Surrogate-model predictions

Within ML-predicted HSE06, the nearest-neighbour configuration of Mn on the Zr sublattice and La substituting for Zr in monoclinic ZrO2 is found to have a reaction energy gain for La_Zr(-1) + Mn_Zr(0) → La_Zr–Mn_Zr(-1) of 0.32 eV.
Within estimated HSE06, the F_O-W_Al complex in rhombohedral LaAlO3 is found to have an energy lowering upon pairing, F_O(+1) + W_Al(+1) → F_O–W_Al(+2) of -0.06 eV.
Cl on O's site next to W on Si's site in hafnon, HfSiO4 was studied in estimated HSE06 (remark: shallow levels aren't counted), where its transition level above valence band (0/-1) equals 5.67 eV.
The Cl_i defect as a nearest neighbour of the Nb_Al substitutional defect in α-Al2O3 [R-3c] was studied in ML-predicted HSE06, where its complex binding energy, Nb_Al(-2) + Cl_i(-1) → Nb_Al–Cl_i(-3) equals 0.54 eV.
Li on C's site next to Si on C's site in 4H-SiC was studied in ML-HSE06, where its pair binding energy (Li_C(-3) + Si_C(0) → Li_C–Si_C(-3)) equals -0.02 eV.
A nearest-neighbor pair of the Ga vacancy and a Fe atom occupying a Ga site in zinc-blende GaAs [F-43m] was studied in surrogate HSE06 (remark: shallow levels aren't counted), where its transition level above valence band (+1/0) equals 0.07 eV.
As on the Hf sublattice and substitutional Ba on the Hf site on neighbouring sites in HfO2 [Pca21] was studied in ML-predicted HSE06 (remark: shallow levels aren't counted), where its transition level below conduction band (+1/-1) equals 4.61 eV.
One Hf atom in place of a host Ca atom immediately neighbouring Br occupying one F site in fluorite CaF2 was studied in surrogate HSE06, where its stabilization energy of the pair in Br_F(0) + Hf_Ca(+1) → Br_F–Hf_Ca(+1) equals 0.74 eV.
Sr substituting Ni and migrating via a Ni vacancy in NiSi (orthorhombic) was studied in surrogate r2SCAN, where its long-range migration barrier equals 2.62 eV.
Substitutional Sc on the Ga sublattice diffusing with a Ga vacancy, q = +3 in GaSb (zinc-blende) was studied in surrogate r2SCAN, where its energy barrier for diffusion (excluding formation) equals 1.74 eV.
The S-on-O substitution and the Sb-on-Sn substitution side by side in rutile SnO2 was studied in ML-HSE06, where its energy released by the reaction S_O(+6) + Sb_Sn(+1) → S_O–Sb_Sn(+7) equals -1.46 eV.
Within ML-r2SCAN, vacancy-mediated Ge_Zn (V_Zn partner) in charge state -2 in ZnO [P63mc] (wurtzite) is found to have a migration barrier of 1.37 eV.
Within surrogate r2SCAN, C-site Pd with an adjacent C vacancy in TaC (rock-salt) is found to have a migration barrier of 3.89 eV.
The -3 state of interstitial N atoms in tetragonal SrTiO3 was studied in ML-estimated HSE06, where its migration energy equals 1.67 eV.
Within ML-estimated HSE06, Zn migration by the interstitial mechanism in C [Fd-3m] (diamond-cubic, charge 0) is found to have a migration energy of 2.4 eV.
Within ML-estimated HSE06, an extra, interstitial Li atom paired with interstitial Li in wurtzite AlN is found to have a binding energy (positive if they attract) (Li_i(-1) + Li_i(+1) → Li_i–Li_i(0)) of 1.48 eV.
Al occupying one In site with P occupying one O site as its nearest neighbour in bixbyite In2O3 [Ia-3] was studied in ML-HSE06, where its defect-pair binding energy for Al_In(0) + P_O(-1) → Al_In–P_O(-1) equals 0.2 eV.
The Al_Ga-Cu_i pair in beta-Ga2O3 [C2/m] was studied in surrogate HSE06, where its defect-pair binding energy for Al_Ga(0) + Cu_i(+2) → Al_Ga–Cu_i(+2) equals 0.02 eV.
Within estimated HSE06, a nearest-neighbor pair of a Fe atom at an interstitial site and a Ge vacancy in SiGe, ordered as zinc blende (the real alloy is random) (remark: shallow levels aren't counted) is found to have a +1/0 level below the conduction band minimum of 0.99 eV.
B substituting for Hf in the first coordination shell of B on the Zr sublattice in Hf0.5Zr0.5O2 in hafnia's polar orthorhombic form, with Hf and Zr in alternate (001) planes was studied in ML-HSE06 (remark: shallow levels aren't counted), where its (0/-2) level measured from the valence band maximum equals 1.54 eV.
Ge occupying one Ga site next to Ca on the Ga sublattice in wurtzite GaN [P63mc] was studied in ML-HSE06 (remark: shallow levels aren't counted), where its transition level above valence band (+1/0) equals 0.18 eV.
Within ML-estimated HSE06, the Cr_i-N_i complex in wurtzite BeO [P63mc] (remark: shallow levels aren't counted) is found to have a transition level above valence band (+3/+2) of 0.57 eV.
Mobile interstitial Co with charge 0 in orthorhombic YF3 was studied in surrogate r2SCAN, where its migration barrier equals 0.8 eV.
Within ML-HSE06, a vacant N site next to a K atom at an interstitial site in hexagonal BN is found to have a binding energy (Fermi level at the valence band's top) of -0.33 eV.